Crystal & Functional & Interfacial energy per unit area (γ_int) [J/m2] \\
\hline
HfOs on AlN(0001) & ML-DFT-r2SCAN & 2.62 \\
RhIn on top of Si(111) & ML-DFT-r2SCAN & -0.11 \\
Sc2Pt on top of Si(100), with Al segregation & ML-DFT-r2SCAN & 0.18 \\
ScB12 on InGaP2(001) & ML-DFT-r2SCAN & 1.26 \\
ScNi2 on top of InP(110) & ML-DFT-r2SCAN & -0.20 \\
CuTe on top of InGaP2(110) & ML-DFT-r2SCAN & 0.42 \\
ZrNi2Ga on top of ZnTe(110) & ML-DFT-r2SCAN & 0.41 \\
VZn3 on Si(001), with segregated S & ML-DFT-r2SCAN & 0.75 \\
ScCu on top of O-terminated diamond(100) & ML-DFT-r2SCAN & -6.69 \\
CoSi on Ga2AsSb(001) & ML-DFT-r2SCAN & 1.63 \\
PdH on top of c-BN(001) & ML-DFT-r2SCAN & 3.13 \\
LaNi5 on top of AlGaSb2(110) & ML-DFT-r2SCAN & -0.17 \\